# A fitted model's guesses for known or invented materials

compound, space group, theory, result
Ti5Be2Mo8Si14N32, P-3m1, ML-r2SCAN+rVV10, E_f -1.28 eV atom⁻¹
NbGaFe3GeMo4, "P4/mmm, tetragonal", ML-r2SCAN meta-GGA, ħω_p 3.01 eV